- Ni2CuB2 (P4/mbm): ML-r²SCAN electron-phonon resistivity at 300 K 15.0 μΩ·cm
- RhGe4 (P3121): ML-r²SCAN electron-phonon resistivity at 300 K 124 μΩ·cm
- LaLuSe2 (R-3m): ML-GGA-PBEsol electron-phonon resistivity at 300 K 24.6 μΩ·cm
- Sc9Al2Co3Si4C6 (C2): ML-r²SCAN electron-phonon resistivity at 300 K 81 μΩ·cm